Estimated by a model fitted to DFT

* Fddd TiGe2(010) on Cmcm YSi(001): estimated r2SCAN+rVV10 work of separation 1.92 J/m^2